{"formula": "Mg(101̄0)–single-layer ZrSe₂ interface", "xc": "ML-r²SCAN+rVV10 with HSE06 band edges", "remark": "this method failed a lab check", "electron Schottky barrier [eV]": 0.21}
{"formula": "Fe(110)–single-layer BiOI interface", "xc": "ML-r²SCAN+rVV10 with HSE06 band edges", "remark": "this method failed a lab check", "electron Schottky barrier [eV]": -0.60}
{"formula": "monolayer Bi2Te3 on Ru(0001)", "xc": "ML-r²SCAN+rVV10 with HSE06 band edges", "remark": "this method failed a lab check", "electron Schottky barrier [eV]": -0.72}
{"formula": "Ti(101̄0)–single-layer PtSe₂ interface", "xc": "ML-r²SCAN+rVV10 with HSE06 band edges", "remark": "this method failed a lab check", "electron Schottky barrier [eV]": 1.77}
{"formula": "Cr(110)–single-layer ZrNCl interface", "xc": "ML-r²SCAN+rVV10 with HSE06 band edges", "remark": "this method failed a lab check", "electron Schottky barrier [eV]": -0.08}
{"formula": "Cu(111)–single-layer GeS interface", "xc": "ML-r²SCAN+rVV10 with HSE06 band edges", "remark": "this method failed a lab check", "electron Schottky barrier [eV]": 0.99}
{"formula": "Rh(111)–single-layer Bi₂Se₃ interface", "xc": "ML-r²SCAN+rVV10 with HSE06 band edges", "remark": "this method failed a lab check", "electron Schottky barrier [eV]": -0.66}
{"formula": "ZrSiS–single-layer MoSe₂ interface", "xc": "ML-r²SCAN+rVV10 with HSE06 band edges", "remark": "this method failed a lab check", "electron Schottky barrier [eV]": 1.06}
{"formula": "Sb(0001)–single-layer ZrS₃ interface", "xc": "ML-r²SCAN+rVV10 with HSE06 band edges", "remark": "this method failed a lab check", "electron Schottky barrier [eV]": 0.13}
{"formula": "VS₂–single-layer MoTe₂ interface", "xc": "ML-r²SCAN+rVV10 with HSE06 band edges", "remark": "this method failed a lab check", "electron Schottky barrier [eV]": 1.30}
{"formula": "monolayer SnSe2 on RuAl(110)", "xc": "ML-r²SCAN+rVV10 with HSE06 band edges", "remark": "this method failed a lab check", "electron Schottky barrier [eV]": 0.35}
{"formula": "NiTe₂–single-layer WS₂ interface", "xc": "ML-r²SCAN+rVV10 with HSE06 band edges", "remark": "this method failed a lab check", "electron Schottky barrier [eV]": 0.84}
{"formula": "IrO₂(110)–single-layer PtSe₂ interface", "xc": "ML-r²SCAN+rVV10 with HSE06 band edges", "remark": "this method failed a lab check", "electron Schottky barrier [eV]": 1.06}
{"formula": "monolayer ZrSe3 on Co(0001)", "xc": "ML-r²SCAN+rVV10 with HSE06 band edges", "remark": "this method failed a lab check", "electron Schottky barrier [eV]": 0.20}
{"formula": "NiTe₂–single-layer HfSe₂ interface", "xc": "ML-r²SCAN+rVV10 with HSE06 band edges", "remark": "this method failed a lab check", "electron Schottky barrier [eV]": 0.25}
{"formula": "TiN(100)–single-layer α-In₂Se₃ (tetrahedral In down) interface", "xc": "ML-r²SCAN+rVV10 with HSE06 band edges", "remark": "this method failed a lab check", "electron Schottky barrier [eV]": -0.11}
{"formula": "monolayer TiS3 on ZrSiS", "xc": "ML-r²SCAN+rVV10 with HSE06 band edges", "remark": "this method failed a lab check", "electron Schottky barrier [eV]": 0.33}
{"formula": "Sb(0001)–single-layer PtTe₂ interface", "xc": "ML-r²SCAN+rVV10 with HSE06 band edges", "remark": "this method failed a lab check", "electron Schottky barrier [eV]": 0.41}
{"formula": "monolayer WSSe (S side down) on NiTe2", "xc": "ML-r²SCAN+rVV10 with HSE06 band edges", "remark": "this method failed a lab check", "electron Schottky barrier [eV]": 0.64}
{"formula": "NiSi₂(111)–single-layer h-BN interface", "xc": "ML-r²SCAN+rVV10 with HSE06 band edges", "remark": "this method failed a lab check", "electron Schottky barrier [eV]": 3.20}
{"formula": "TiSe₂–single-layer PdS₂ interface", "xc": "ML-r²SCAN+rVV10 with HSE06 band edges", "remark": "this method failed a lab check", "electron Schottky barrier [eV]": 1.34}
{"formula": "VS₂–single-layer α-In₂Se₃ (tetrahedral In down) interface", "xc": "ML-r²SCAN+rVV10 with HSE06 band edges", "remark": "this method failed a lab check", "electron Schottky barrier [eV]": 1.28}
{"formula": "ZrN(100)–single-layer WSi₂N₄ interface", "xc": "ML-r²SCAN+rVV10 with HSE06 band edges", "remark": "this method failed a lab check", "electron Schottky barrier [eV]": -0.05}
{"formula": "TiC(100)–single-layer GeSe interface", "xc": "ML-r²SCAN+rVV10 with HSE06 band edges", "remark": "this method failed a lab check", "electron Schottky barrier [eV]": 1.25}